{"compound": "orthorhombic Hf2 Ni9 Pd3 Sn10", "space_group": "Cmmm", "method": "ML-DFT (r2SCAN)", "dip reflectance [%]": 46.1}
{"compound": "orthorhombic Ge3 Pt2 Y2", "space_group": "Cmcm", "method": "ML-DFT (r2SCAN)", "dip reflectance [%]": 45.2}
{"compound": "Ca12Pt5Au5Se8", "space_group": "P21/m", "method": "ML-DFT (r2SCAN)", "dip reflectance [%]": 29.3}
{"compound": "trigonal Cu12 Ir2 Ni2 Si1", "space_group": "P-3m1", "method": "ML-DFT (r2SCAN)", "dip reflectance [%]": 55.0}
{"compound": "trigonal As2 C2 Hf3 Ta1", "space_group": "P3m1", "method": "ML-DFT (r2SCAN)", "dip reflectance [%]": 38.3}
{"compound": "hexagonal Ga1 In1 P2 Tm4", "space_group": "P-6m2", "method": "ML-DFT (r2SCAN)", "dip reflectance [%]": 35.3}
{"compound": "trigonal Au3 Ga1 Pd2 Ta3 Zn1", "space_group": "P3m1", "method": "ML-DFT (r2SCAN)", "dip reflectance [%]": 47.0}
{"compound": "LaCoIr", "space_group": "C2/m", "method": "ML-DFT (r2SCAN)", "dip reflectance [%]": 51.8}
{"compound": "CaZrBi2", "space_group": "I4/mmm", "method": "ML-r2SCAN+rVV10", "dip reflectance [%]": 39.0}
{"compound": "tetragonal Ca1 In2 La1 Zn6", "space_group": "I4mm", "method": "ML-DFT (r2SCAN)", "dip reflectance [%]": 59.3}
{"compound": "orthorhombic Mo1 Ni1 P1", "space_group": "Fddd", "method": "ML-DFT (r2SCAN)", "dip reflectance [%]": 47.3}
{"compound": "orthorhombic Bi1 Zn1 Zr3", "space_group": "Cmcm", "method": "ML-DFT (r2SCAN)", "dip reflectance [%]": 43.0}
{"compound": "orthorhombic La1 Pt2 Si2", "space_group": "Fddd", "method": "ML-DFT (r2SCAN)", "dip reflectance [%]": 35.0}
{"compound": "tetragonal Hf1 P2 Sc1", "space_group": "P4/nmm", "method": "ML-r2SCAN+rVV10", "dip reflectance [%]": 33.5}
{"compound": "monoclinic La3 Mo2 Pd4", "space_group": "C2/m", "method": "ML-DFT (r2SCAN)", "dip reflectance [%]": 48.8}
{"compound": "cubic Bi3 Ho4", "space_group": "I-43d", "method": "ML-r2SCAN+rVV10", "dip reflectance [%]": 35.9}
{"compound": "Hf2Nb", "space_group": "P-3m1", "method": "ML-DFT (r2SCAN)", "dip reflectance [%]": 42.5}
{"compound": "orthorhombic Cu5 Rh4 Sc2 Zn8", "space_group": "Pmmm", "method": "ML-DFT (r2SCAN)", "dip reflectance [%]": 49.2}
{"compound": "cubic Ge4 In4 Sr3", "space_group": "I-43m", "method": "ML-DFT (r2SCAN)", "dip reflectance [%]": 51.7}
{"compound": "hexagonal Ge4 La1 Th1", "space_group": "P6/mmm", "method": "ML-DFT (r2SCAN)", "dip reflectance [%]": 50.3}
{"compound": "orthorhombic Al1 Au4 Ba2 Ga3", "space_group": "Cmmm", "method": "ML-DFT (r2SCAN)", "dip reflectance [%]": 60.1}
{"compound": "tetragonal In1 Ru5 Si2 Y2", "space_group": "P4/mbm", "method": "ML-DFT (r2SCAN)", "dip reflectance [%]": 41.5}
{"compound": "rhombohedral Be5 Sn2", "space_group": "R-3m", "method": "ML-DFT (r2SCAN)", "dip reflectance [%]": 56.9}
{"compound": "monoclinic Au2 Bi8 Rh1", "space_group": "C2/m", "method": "ML-r2SCAN+rVV10", "dip reflectance [%]": 60.5}
{"compound": "tetragonal Cu8 Si1", "space_group": "I4/mmm", "method": "ML-DFT (r2SCAN)", "dip reflectance [%]": 46.2}
{"compound": "monoclinic Ga8 La3 Sn8 Y1", "space_group": "C2/c", "method": "ML-DFT (r2SCAN)", "dip reflectance [%]": 64.2}
{"compound": "monoclinic Sc7 Sr6 Y3 Zn8", "space_group": "P2/m", "method": "ML-DFT (r2SCAN)", "dip reflectance [%]": 45.6}
{"compound": "monoclinic Co6 Dy1 Pb1 Pt1 Ta7", "space_group": "C2/m", "method": "ML-DFT (r2SCAN)", "dip reflectance [%]": 51.1}
{"compound": "tetragonal Mg4 Ra3", "space_group": "I4/mmm", "method": "ML-DFT (r2SCAN)", "dip reflectance [%]": 57.4}
{"compound": "Ge2Hf2Zr", "space_group": "I4/mmm", "method": "ML-DFT (r2SCAN)", "dip reflectance [%]": 43.9}
{"compound": "ZnIn7", "space_group": "Fm-3m", "method": "ML-DFT (r2SCAN)", "dip reflectance [%]": 81.0}
{"compound": "tetragonal Pd5 Zn1 Zr4", "space_group": "P4/mmm", "method": "ML-DFT (r2SCAN)", "dip reflectance [%]": 28.4}